* CsMnInCl6 (P312), at 300 K: ML-r2SCAN+U+rVV10 lattice thermal conductivity κ_pure of isotopically pure material 0.80 W/(m·K)
* Ir (#225), dilute-limit Nb incorporation: ML-r²SCAN solution energy E_sol (elemental solute reference) -2.17 eV
* Au2BaGa2 (#11): ML-r2SCAN+rVV10 heat of formation -0.63 eV per atom
* Cl5F10Mo3 (#15): ML-HSE high-frequency dielectric constant ε_∞ 3.03
* ordered Na1.5Li0.5CdTe0.5S1.5 (#72): ML-r2SCAN+rVV10 m_e* 0.262 m0
* RuSc4Zr (#123), pair of Zr_Ru and Ru_Zr antisite defects, charge: 0: ML-r²SCAN energy cost of swapping two nearby atoms 0.87 eV
* amorphous Ti77Ta16Si7 oxide: ML-HSE (remark: a learned potential made the glass) predicted band gap E_g including band-tail states 3.94 eV
* O7Tl2U2 (#12): ML-r2SCAN, with HSE06's ε∞ static dielectric constant ε_0 18.8
* Bi7As9O24 (P1): ML-r²SCAN m_e* 1.69 m0
* a-Ge39Si8Sb12Te6Se35 (at.%): ML-r2SCAN+D3 (remark: a learned potential made the glass) predicted E_g (without band tails) 1.25 eV
* MgCa2Te3 (P-3m1), at 300 K: ML-r2SCAN+rVV10 lattice thermal conductivity κ_pure of isotopically pure material 3.5 W/(m·K)
* cubic NbRh3 (100) deposited on tetragonal SrWO4 (001): ML-r2SCAN+rVV10 with HSE06 band edges (remark: this method failed a lab check) Schottky barrier height for electrons 1.38 eV
* Mo2S6SeTi (#21): ML-HSE high-frequency dielectric constant ε_∞ 10.4
* TiN(001) on B-ended NbB2(0001) (aluminium diboride structure): ML-r2SCAN+rVV10 (remark: this method failed a lab check) reversible work per unit area to separate the interface into two free surfaces 2.32 J m⁻²
* interface of In0.125Al0.1875Ga0.6875Sb with In0.5Al0.5As0.4375Sb0.5625 (substrate: InAs(110)): ML-HSE06 with spin–orbit coupling (remark: this method failed a lab check) valence band lineup (first layer measured from the second layer) 0.43 eV
* AgS2 (#205): ML-r²SCAN modulus of rigidity 22.3 GPa
* Al (100)/1L-BiOBr junction: ML-r2SCAN+rVV10 with HSE06 band edges (remark: this method failed a lab check) Schottky barrier height for electrons -0.30 eV
* LaS6SbTi (#1): ML-DD-r2SCANH with spin-orbit coupling predicted band gap 1.58 eV
* NaO6VW (#9): ML-r²SCAN high-frequency dielectric constant ε_∞ 4.74
* Ruddlesden–Popper BaIn2La2O7, Cl-on-O substitution (ClO), Δμ at the growth limit of lowest defect ΔH_f: ML-r2SCAN with HSE06 band edges (remark: further charges may be stable) energy of defect formation with the Fermi level at the gap centre 1.49 eV
* orthorhombic HfSi2 (010) deposited on cubic LaAlO3 (110): ML-r2SCAN+rVV10 with HSE06 band edges (remark: this method failed a lab check) Schottky barrier height for electrons 0.69 eV
* NiSi2 (111)/1L-SnSe junction: ML-r2SCAN+rVV10 W_ad (unrelaxed) 0.98 J m⁻²
* amorphous In0.7Nb0.3O1.8 on monolayer MoS2: ML-r2SCAN with hybrid band edges (remark: a learned potential made the glass; this method failed a lab check) conduction-band offset ΔE_c (insulator relative to the semiconductor) -0.01 eV
* AlLi5Te4 (#59), (101) surface: ML-r2SCAN+rVV10 ionization potential 4.98 eV
* CrMg32Pt28Si3Sn15 (#63): ML-GGA-PBEsol room-temperature resistivity 25.0 μΩ-cm
* film of Ir2Si on SiGe (110): ML-r²SCAN energy per unit interface area 0.08 J m⁻²
* Fm-3m Pt(111) on Pmc21 AlGaN2(010) [wurtzite (10-10)]: ML-r2SCAN+rVV10 with HSE06 band edges (remark: this method failed a lab check) Schottky barrier height for electrons 2.47 eV
* AlBa2LaO5 (#69), (010) surface: ML-r²SCAN ionization potential 3.39 eV
* hexagonal WS2 (0001)/cubic AlSb (111)B heterojunction: ML-r2SCAN+rVV10 with HSE06 band edges valence band lineup (film measured from the substrate) -0.78 eV
* Pt2ZrSn (Fm-3m): ML-GGA-PBEsol heat of formation -0.79 eV per atom
* cubic NaCl (110) with an orthorhombic NiB (010) overlayer: ML-r2SCAN+rVV10 (remark: this method failed a lab check) work per unit area to separate the interface into two free surfaces 0.44 J m⁻²